Crystal & Space group & Method & Result \\
\hline
tetragonal Cu3Rh4 & I4/mmm & ML-r2SCAN & B/G ratio 2.33 \\
tetragonal GaSe2Y & I4/mcm & ML-r2SCAN+rVV10 & hyperbolic window width 0.000 eV \\
monoclinic F5IrRb & C2/c & ML-r2SCAN & electron DOS mass m_de 24.6 m₀ \\
orthorhombic Ga2La3Rh2 & Pbcm & ML-r2SCAN & stiffness coefficient c11 107 GPa \\